{"compound": "VNiCo₆", "space_group": "P6̄m2", "method": "ML-r2SCAN, quasi-harmonic to first order", "direction-averaged linear expansion coefficient αL(300 K) computed with the r2SCAN functional [ppm/°C]": 12.0}